{"formula": "Im3̄m Na(110)/C2/m TaSb₂(101̄) junction", "xc": "ML-r²SCAN+rVV10", "remark": "this method failed a lab check", "work per unit area to separate the interface into two free surfaces [J m-2]": 1.18}
{"formula": "Pa3̄ MgSe₂(100)/Cmce Ba₅Sb₄(100) junction", "xc": "ML-r²SCAN+rVV10", "remark": "this method failed a lab check", "work per unit area to separate the interface into two free surfaces [J m-2]": 1.10}
{"formula": "Fm3̄m Rh(100)/Cmcm ZrSi(111) junction", "xc": "ML-r²SCAN+rVV10", "remark": "this method failed a lab check", "work per unit area to separate the interface into two free surfaces [J m-2]": 5.32}
{"formula": "I4/mmm In(001)/I4̄2d CuPN₂(101) junction", "xc": "ML-r²SCAN+rVV10", "remark": "this method failed a lab check", "work per unit area to separate the interface into two free surfaces [J m-2]": 1.87}
{"formula": "P6₃/mmc Mo₂GaC(0001)/P6̄m2 TaN(101̄0) junction, fit 4", "xc": "ML-r²SCAN+rVV10", "remark": "this method failed a lab check", "work per unit area to separate the interface into two free surfaces [J m-2]": 3.97}
{"formula": "P3̄m1 Sc₂C(011̄1)/I4/mmm Ca₄P₂O(001) junction", "xc": "ML-r²SCAN+rVV10", "remark": "this method failed a lab check", "work per unit area to separate the interface into two free surfaces [J m-2]": 1.01}
{"formula": "I41/a SrZnF4(112) on P63/mmc Sr(0001)", "xc": "ML-r²SCAN+rVV10", "remark": "this method failed a lab check", "work per unit area to separate the interface into two free surfaces [J m-2]": 1.81}
{"formula": "Pa3̄ ZnSe₂(100)/Fm3̄m BaTe(100) junction", "xc": "ML-r²SCAN+rVV10", "remark": "this method failed a lab check", "work per unit area to separate the interface into two free surfaces [J m-2]": 0.45}
{"formula": "I41/amd Sn(101) on Cmcm KCuO2(010)", "xc": "ML-r²SCAN+rVV10", "remark": "this method failed a lab check", "work per unit area to separate the interface into two free surfaces [J m-2]": 0.27}
{"formula": "I4/mmm MoSi₂(110)/P6₃mc AlN(101̄0) junction", "xc": "ML-r²SCAN+rVV10", "remark": "this method failed a lab check", "work per unit area to separate the interface into two free surfaces [J m-2]": 2.04}
{"formula": "C2/c SrAl₄O₇(001)/P6₃mc InN(101̄0) junction", "xc": "ML-r²SCAN+rVV10", "remark": "this method failed a lab check", "work per unit area to separate the interface into two free surfaces [J m-2]": 1.68}
{"formula": "I4̄2d CdGeAs₂(101)/R3̄m RbDyS₂(0001) junction, fit 2", "xc": "ML-r²SCAN+rVV10", "remark": "this method failed a lab check", "work per unit area to separate the interface into two free surfaces [J m-2]": 0.27}
{"formula": "F4̄3m NbRuSb(100)/I4/mmm Ba₂ZnN₂(001) junction", "xc": "ML-r²SCAN+rVV10", "remark": "this method failed a lab check", "work per unit area to separate the interface into two free surfaces [J m-2]": 1.45}
{"formula": "I4/mcm CuAl₂(110)/P6₃/mmc C(0001) junction, fit 2", "xc": "ML-r²SCAN+rVV10", "remark": "this method failed a lab check", "work per unit area to separate the interface into two free surfaces [J m-2]": 0.32}
{"formula": "Pmmn CrSBr(001)/Cmcm Y₃Ge₄(001) junction, fit 2", "xc": "ML-r²SCAN+rVV10", "remark": "this method failed a lab check", "work per unit area to separate the interface into two free surfaces [J m-2]": 0.94}
{"formula": "R3̄m PtCoO₂(011̄2)/Pm3̄m BaMoO₃(100) junction", "xc": "ML-r²SCAN+rVV10", "remark": "this method failed a lab check", "work per unit area to separate the interface into two free surfaces [J m-2]": 2.31}
{"formula": "P63/mmc MoTe2(0001) on I4/mmm SrO2(001)", "xc": "ML-r²SCAN+rVV10", "remark": "this method failed a lab check", "work per unit area to separate the interface into two free surfaces [J m-2]": 0.36}
{"formula": "I4/mmm Sr₄As₂O(001)/Fm3̄m Cu(100) junction, fit 3", "xc": "ML-r²SCAN+rVV10", "remark": "this method failed a lab check", "work per unit area to separate the interface into two free surfaces [J m-2]": 1.39}
{"formula": "Pm3̄m HoHg(110)/Fm3̄m PbS(100) junction", "xc": "ML-r²SCAN+rVV10", "remark": "this method failed a lab check", "work per unit area to separate the interface into two free surfaces [J m-2]": 1.58}
{"formula": "Pnma Pt₂Ge₃(100)/Imm2 Cu₂SnTe₃(010) junction", "xc": "ML-r²SCAN+rVV10", "remark": "this method failed a lab check", "work per unit area to separate the interface into two free surfaces [J m-2]": 1.23}
{"formula": "Fdd2 Sr3P4(110) on Fm-3m HfN(100)", "xc": "ML-r²SCAN+rVV10", "remark": "this method failed a lab check", "work per unit area to separate the interface into two free surfaces [J m-2]": 1.18}
{"formula": "P6̄m2 WN(101̄0)/R3̄c LaAlO₃(112̄0) junction", "xc": "ML-r²SCAN+rVV10", "remark": "this method failed a lab check", "work per unit area to separate the interface into two free surfaces [J m-2]": 1.34}
{"formula": "Fm-3m DyH2(111) on Fm-3m Pd(110)", "xc": "ML-r²SCAN+rVV10", "remark": "this method failed a lab check", "work per unit area to separate the interface into two free surfaces [J m-2]": 3.45}
{"formula": "I4/mcm Ta₅Ge₃(110)/R3̄ NiTiO₃(0001) junction", "xc": "ML-r²SCAN+rVV10", "remark": "this method failed a lab check", "work per unit area to separate the interface into two free surfaces [J m-2]": 3.04}